# Learned estimates of DFT results for known or invented materials

- tetragonal Sr$_{9}$Na$_{14}$K$_{4}$O$_{18}$ (P4mm): ML-HSE06 predicted band gap 3.50 eV
- orthorhombic MgSeO$_{4}$ (Pnma): ML-r2SCAN high-frequency dielectric constant ε$_{∞}$ 2.80
- orthorhombic UPO$_{4}$Cl (Cmcm): ML-r²SCAN+U and HSE06 high-frequency dielectric constant ε$_{∞}$ 3.47
- rhombohedral RaNb$_{2}$O$_{11}$P$_{2}$ (R$\bar{3}$c): ML-r2SCAN bulk modulus 81 GPa
- Tc in Cu at 550 K: ML-r2SCAN ΔG$_{seg}$ (bulk → GB) -0.30 eV
- orthorhombic MgSe (Ama2): ML-HSE06 predicted band gap 3.49 eV
- Bi$_{2}$Te$_{2}$Se (0001)/GaAs (111)B interface, coincidence cell 2: ML-r²SCAN+rVV10 with HSE06 band edges VBM of Bi$_{2}$Te$_{2}$Se relative to GaAs -1.03 eV
- RhCo2Pd3 (Cmmm), neutral Rh vacancy, Rh-rich: ML-r2SCAN formation enthalpy 1.20 eV
- V64AlSi31C32 (P-6m2): ML-r2SCAN predicted band gap 0.00 eV
- orthorhombic Ga$_{5}$Zn$_{2}$Ta$_{5}$N$_{5}$ (Amm2): ML-r2SCAN heat of formation -0.72 eV/atom
- monoclinic C$_{12}$H$_{18}$N$_{6}$O (C2/c): ML-HSE06 predicted band gap 4.47 eV
- cubic BiNiY (F$\bar{4}$3m): ML-r²SCAN+rVV10 modulus of elasticity in shear 57 GPa
- tetragonal CoBa$_{2}$O$_{4}$ (I4/mmm): ML-r2SCAN plasma frequency ω$_{p}$ 2.25 eV
- a-Si-Al-La-O (cation ratio Si:Al:La = 64:28:8): an ML model of a learned potential density (d) 2.68 g/cm³
- Th3FeC4 (C2/m): ML-r²SCAN+rVV10 bulk modulus 138 GPa
- In2AlSb3 (I-4m2), Sb on Al's site: ML-DD-RSH-CAM (remark: further charges may be stable) ε(+/0) − E$_{v}$ 0.70 eV